Estimates for ideal, clean interfaces

estimated r2SCAN+rVV10 predicts that body-centered tetragonal In(101) grown on rhombohedral Ga₃PO₇(112̄0) (remark: this method failed a lab check: work of separation) has a work of separation of 1.58 J/m².

estimated r2SCAN+rVV10 gives hexagonal MnBi(101̄0) grown on trigonal SrMg₂N₂(0001) (remark: this method failed a lab check: work of separation) a work of separation of 0.62 J/m².

estimated r2SCAN+rVV10 predicts that the Tl(0001)–C(110) (diamond type) interface (remark: this method failed its lab check) has a work of separation of 1.58 J/m².

estimated r2SCAN+rVV10 gives P63/mmc Ta3AlC2(0001) on P63mc GaN(10-10) (remark: this method failed a lab check: work of separation) a work of separation of 3.86 J/m².

estimated r2SCAN+rVV10 gives orthorhombic Nb₃B₄(001) grown on orthorhombic SrCaGe(100) (remark: this method failed a lab check: work of separation) a work of separation of 1.28 J/m².

estimated r2SCAN+rVV10 predicts that hexagonal Pm(0001) grown on bcc Nb(110) has a work of separation of 2.88 J/m².

estimated r2SCAN+rVV10 gives tetragonal Ni₂B(101) grown on rock-salt MgO(100) (remark: this method failed a lab check: work of separation) a work of separation of 1 J/m².

estimated r2SCAN+rVV10 predicts that I4/mcm V5Si3(101) on P-31c Ti3O(10-10) has a work of separation of 4.28 J/m².

estimated r2SCAN+rVV10 gives the Fe(110)–molybdenum disilicide-type MoSi₂(110) interface (remark: this method has passed no lab check, and failed one on pairs that react) a work of separation of 4.42 J/m².

estimated r2SCAN+rVV10 predicts that P6/mmm LaZn5(11-21) on I4/mmm Ba2ZnN2(101) (remark: this method failed a lab check: work of separation) has a work of separation of 1.26 J/m².

estimated r2SCAN+rVV10 gives hexagonal ScB₂(0001) grown on tetragonal WO₃(001) (remark: this method failed a lab check: work of separation) a work of separation of 3.3 J/m².

estimated r2SCAN+rVV10 gives tetragonal Zr₃Si(110) grown on α-Ti₃AlC₂(0001) a work of separation of 3.68 J/m².

estimated r2SCAN+rVV10 gives P63/mmc PtSn(10-11) on P-3m1 La2O3(01-11) (remark: this method failed a lab check: work of separation) a work of separation of 1.11 J/m².

estimated r2SCAN+rVV10 gives P212121 BeO2H2(011) on Fm-3m SnF3(100) a work of separation of 0.64 J/m².

estimated r2SCAN+rVV10 predicts that C2/m As2Te3(100) on P-3m1 Sm2O2Se(01-11) has a work of separation of 0.22 J/m².

estimated r2SCAN+rVV10 predicts that fcc Ni(100) grown on stannite Ag₂ZnSnS₄(001) (remark: this method failed a lab check: work of separation) has a work of separation of 2.3 J/m².

estimated r2SCAN+rVV10 gives cubic Fe₄N(110) grown on AlB2-type YSi₂(101̄0) a work of separation of 3.27 J/m².

estimated r2SCAN+rVV10 gives hexagonal Pt₂Ge(101̄0) grown on AlB2-type YbSi₂(112̄0) a work of separation of 3.24 J/m².

estimated r2SCAN+rVV10 gives hexagonal BaAg₅(0001) grown on cubic HoTl(111) a work of separation of 1.82 J/m².

estimated r2SCAN+rVV10 gives Pm-3n Nb3Pt(111) on Fm-3m Cu(110) a work of separation of 4.17 J/m².

estimated r2SCAN+rVV10 gives tetragonal Hf₃Ge(100) grown on trigonal BaSb₂O₆(101̄2) (remark: this method failed a lab check: work of separation) a work of separation of 3.74 J/m².

estimated r2SCAN+rVV10 gives P-31c Ti6O(10-10) on Pnma Sr2Si(100) (remark: this method failed a lab check: work of separation) a work of separation of 1.84 J/m².

estimated r2SCAN+rVV10 gives orthorhombic BaAg₂(011) grown on hexagonal Pt₂B(0001) a work of separation of 2.38 J/m².

estimated r2SCAN+rVV10 predicts that cubic YMg(111) grown on cubic SrTiO₃(110) (remark: this method failed a lab check: work of separation) has a work of separation of 1.71 J/m².

estimated r2SCAN+rVV10 predicts that rock-salt LiF(100) grown on orthorhombic BiInO₃(100) has a work of separation of 0.48 J/m².

estimated r2SCAN+rVV10 gives β′-TaRu(101) grown on α-SrTa₂O₆(100) (remark: this method failed a lab check: work of separation) a work of separation of 2.06 J/m².

estimated r2SCAN+rVV10 gives P3121 GeO2(10-10) on Cmce BaSiN2(010) a work of separation of 1.4 J/m².

estimated r2SCAN+rVV10 gives hexagonal Re(0001) grown on α2-Ti₃Al(101̄0) a work of separation of 5.38 J/m².

estimated r2SCAN+rVV10 gives fcc Al(100) grown on hexagonal ScTe(101̄1) a work of separation of 1.76 J/m².

estimated r2SCAN+rVV10 predicts that hexagonal Zr(0001) grown on hexagonal Hf₂S(101̄0) has a work of separation of 3.16 J/m².

estimated r2SCAN+rVV10 predicts that P63/mmc MnSb(10-10) on Fm-3m LiBr(100) (remark: this method failed a lab check: work of separation) has a work of separation of 0.22 J/m².

estimated r2SCAN+rVV10 gives tetragonal LaCuOS(001) grown on cubic Si(111) a work of separation of 1.98 J/m².